{"compound": "CdZnTe₂(110)–Hf₂Cu interface", "method": "ML-DFT (r2SCAN)", "interfacial energy per unit area (γ_int) [J/m2]": 0.42}
{"compound": "Mg8Hg8Zn15CdSe32", "space_group": "P-4", "method": "ML-HSEsol", "predicted energy band gap [eV]": 1.82}
{"compound": "Ag₃In₂(10-12)", "space_group": "P-3m1, no. 164", "method": "ML-DFT (r2SCAN)", "surface energy γ [J/m2]": 0.65}
{"compound": "fcc Ga", "system": "Ni at infinite dilution", "method": "ML-DFT (r2SCAN)", "dissolution energy from the elemental solute [eV]": -0.33}